Estimates for ideal, clean interfaces

ML-r2SCAN+rVV10 predicts that cubic TaN(100) on tetragonal WB(001) has a work of separation of 4.49 J/m².
ML-r2SCAN+rVV10 predicts that C-type Lu2O3(110) on cubic ZrO2(110) has a work of separation of 3.18 J/m².
ML-r2SCAN+rVV10 gives rhombohedral NaHoS2(10-11) on rhombohedral GeTe(11-20) a work of separation of 0.53 J/m².
ML-r2SCAN+rVV10 predicts that hexagonal Ta2AlC(0001) on hexagonal AlN(10-10) (remark: this method failed a lab check: work of separation) has a work of separation of 2.9 J/m².
ML-r2SCAN+rVV10 gives hexagonal Co(10-10) on α-Ga(111) a work of separation of 3.23 J/m².
ML-r2SCAN+rVV10 gives a film of Cu3Au(111) on KCl(110) (remark: this method failed a lab check: a work of adhesion's change between two substrates) a work of separation of 0.47 J/m².
ML-r2SCAN+rVV10 gives L12 ThRh3(111) on rhombohedral LiCoO2(0001) (remark: this method failed a lab check: work of separation) a work of separation of 1.7 J/m².
ML-r2SCAN+rVV10 gives L12 VIr3(110) on CsCl-type PrHg(111) a work of separation of 3.76 J/m².
ML-r2SCAN+rVV10 gives CsCl-type YbIn(110) on hexagonal AlN(11-20) (remark: this method failed a lab check: work of separation) a work of separation of 1.44 J/m².
ML-r2SCAN+rVV10 predicts that Ir(001) on TaSi2(11−21) (C40 structure) (remark: this method has passed no lab check, and failed one on pairs that react) has a work of separation of 5.32 J/m².
ML-r2SCAN+rVV10 predicts that a film of Na(110) on NiGe(111) (remark: this method has passed no lab check, and failed one on pairs that react) has a work of separation of 1.3 J/m².
ML-r2SCAN+rVV10 gives I4/mmm WSi2(110) on Cmcm VB(001) a work of separation of 4.86 J/m².
ML-r2SCAN+rVV10 predicts that monoclinic TaSb2(001) on trigonal Ta2C(0001) has a work of separation of 4.26 J/m².
ML-r2SCAN+rVV10 predicts that orthorhombic PdGe(101) on tetragonal BaAl2Te4(100) (remark: this method failed a lab check: work of separation) has a work of separation of 0.71 J/m².
ML-r2SCAN+rVV10 predicts that perovskite YScO3(100) on tetragonal SmSF(001) has a work of separation of 1.04 J/m².
ML-r2SCAN+rVV10 predicts that C15 NdMg2(100) on tetragonal SrHBr(001) (remark: this method failed a lab check: work of separation) has a work of separation of 0.43 J/m².